{"formula": "Ag0.19Ge0.37Si0.35Te0.09 glass", "xc": "ML-r²SCAN with HSE06's shift", "remark": "a learned potential made the glass; this method failed a lab check", "predicted E_g (Tauc) [eV]": 0.40}
{"formula": "C2 O6 Sr1 Zn1", "sg": "No. 148", "case": "(10-14) surface, from the bulk band edges", "xc": "ML-DFT-r2SCAN", "IP [eV]": 6.48}
{"formula": "bcc chromium metal", "case": "dilute Ba dopant", "xc": "ML-DFT-r2SCAN", "enthalpy of solution from the pure element [eV]": 6.54}
{"formula": "Fe3 Sr1 Zr2", "sg": "No. 1", "case": "(1 1 1) surface", "xc": "ML-DFT-r2SCAN", "work function Φ [eV]": 2.73}
{"formula": "tin indium gallium oxide glass (In/(Sn+In+Ga) = 0.23, Ga/(Sn+In+Ga) = 0.17)", "xc": "ML-r²SCAN+rVV10", "remark": "a learned potential made the glass", "ΔE_f [eV per atom]": -1.79}
{"formula": "F17 Fr2 Mo3", "sg": "No. 71", "xc": "ML-r²SCAN+U", "hole effective mass m_p* [m_e]": 25.6}
{"formula": "germanium(IV) sulfide", "sg": "No. 122", "case": "F replacing S (F(S))", "xc": "ML-DD-RSH-CAM", "remark": "further charges may be stable", "(+/0) charge transition level above the VBM [eV]": 2.25}
{"formula": "Sr3Ni4", "sg": "C2/m", "xc": "ML-r²SCAN+rVV10", "shear modulus [GPa]": 18.5}
{"formula": "elemental bismuth", "sg": "No. 12", "case": "dilute La dopant", "xc": "ML-r²SCAN+rVV10", "enthalpy of solution from the pure element [eV]": -1.79}
{"formula": "Pm-3m TmIn3(100) on top of R-3m Sb(0001)", "xc": "ML-r²SCAN+rVV10", "remark": "this method failed a lab check", "ideal work of separation [J/m^2]": 0.97}
{"formula": "Yb3Si5/ZnO(000-1)", "xc": "ML-DFT-r2SCAN", "energy per unit interface area [J/m^2]": -3.28}
{"formula": "Ba0.5Pb0.5ZrO3/PbTiO3 heterojunction on NdScO3(001)", "xc": "an ML model of a dielectric-dependent hybrid+SOC", "remark": "this method failed a lab check", "valence band discontinuity ΔE_v (positive if higher in Ba0.5Pb0.5ZrO3) [eV]": -0.42}
{"formula": "amorphous SiO2/HfO2 with an oxide layer of 75% Ba and 25% Zr", "xc": "ML-DFT-r2SCAN", "remark": "a learned potential made the glass; this method failed a lab check; the HfO2 is largely crystalline", "ΔVt [V]": -1.134}
{"formula": "ErAu2/CdTe(001)", "xc": "ML-DFT-r2SCAN", "energy per unit interface area [J/m^2]": 0.18}
{"formula": "Cd1 Rh2 Se4", "sg": "No. 227", "case": "Se interstitial (Se(i)), in the growth regime where the defect forms most readily", "xc": "ML-r²SCAN with HSE06 band edges", "remark": "further charges may be stable", "formation energy for E_F in the middle of the band gap [eV]": 2.13}
{"formula": "Ti6Nb7Al16", "sg": "Fm-3m", "xc": "ML-DFT-r2SCAN", "K_0 [GPa]": 138}
{"formula": "Al0.48Nb0.27Zr0.25O1.895 glass", "xc": "ML-r²SCAN+rVV10", "remark": "a learned potential made the glass", "ΔE_f [eV per atom]": -3.21}
{"formula": "Tl(10-10)/ZrSe2 monolayer junction", "xc": "ML-r²SCAN+rVV10 with HSE06 band edges", "remark": "this method failed a lab check", "n-SBH [eV]": 0.21}
{"formula": "Al1 Ga1 S1 Se1", "sg": "No. 186", "xc": "ML-DFT-r2SCAN", "remark": "without LO-TO splitting", "maximum zone-center phonon frequency (no LO-TO splitting) [cm⁻¹]": 459}
{"formula": "La2 Pd1", "sg": "No. 12", "case": "(0 1 0) surface", "xc": "ML-RPBE", "COOH adsorption energy using the revised PBE functional of Hammer, Hansen and Nørskov [eV]": -2.21}
{"formula": "amorphous As24Sb21Se27S28", "xc": "ML-r²SCAN+D3", "remark": "a learned potential made the glass", "formation energy E_f [eV per atom]": -0.10}
{"formula": "Be2 C1 Ge1 N4", "sg": "No. 38", "case": "Al replacing Be (Al(Be))", "xc": "ML-DFT-HSE06", "remark": "further charges may be stable", "(+/0) charge transition level above the VBM [eV]": 3.33}
{"formula": "C9H5N3", "sg": "P21/c", "case": "N vacancy", "xc": "ML-DFT-HSE06", "remark": "further charges may be stable", "(0/-) charge transition level above the VBM [eV]": 2.30}
{"formula": "ZrC on ZnS(001)", "xc": "ML-DFT-r2SCAN", "energy per unit interface area [J/m^2]": -0.17}
{"formula": "NdCrO3", "sg": "Pnma", "xc": "ML-DFT-r2SCAN", "hole effective mass m_p* [m_e]": 4.5}
{"formula": "Ba3Sr3CuSb2", "sg": "P-62m", "case": "(20-21) surface", "xc": "ML-DFT-r2SCAN", "work function Φ [eV]": 2.34}
{"formula": "amorphous Si54Ta31Al15 oxynitride with 12% N", "xc": "ML-DFT-r2SCAN", "remark": "a learned potential made the glass", "formation energy E_f [eV per atom]": -2.67}
{"formula": "Ag2GaBTe4", "sg": "I-42m", "case": "(102) surface", "xc": "ML-r²SCAN+rVV10", "specific surface energy [J/m^2]": 0.37}
{"formula": "ZrSiTe/PdSe2 monolayer junction", "xc": "ML-r²SCAN+rVV10 with HSE06 band edges", "remark": "this method failed a lab check", "n-SBH [eV]": 1.24}
{"formula": "B1 P3 V4", "sg": "No. 194", "case": "(0001) surface", "xc": "ML-DFT-r2SCAN", "specific surface energy [J/m^2]": 2.40}
{"formula": "a-LaDyO3 on 4H-SiC", "xc": "ML-r²SCAN with hybrid band edges", "remark": "a learned potential made the glass; this method failed a lab check; 4f levels left out", "electron injection barrier [eV]": -0.08}